Estimates, from a fitted model

ML-estimated highest optical phonon frequency [meV]
SrReF6 = 81.4
KTaGe2.91Sn0.09O9 = 123
RbEr2Na3Te5 = 22.4
AlAs0.54P0.46 = 53.8
TaMnSe3 = 32.3
Sr5Ru2O9(O2) = 92.6
TeNiWO6 = 121
SiHg2Se4 = 53.2
Cs2AgTbCl6 = 36.1
ZnCo2S4 = 48.6
H24Se2N40 = 432
Pt0.13Pd0.87Se2 = 32.1
PtCdCl6 = 43.1
ScIO = 72.1
Pd6F4O2 (P2_1/c) = 71.0
Na2Ni(WO4)2 = 114